Surrogate-model predictions

estimated r2SCAN+rVV10 predicts that Ti2N(111) grown on CdBr2(0001) [4H polytype] (remark: this method failed a lab check: work of separation) has an ideal work of separation of 1.4 J/m2.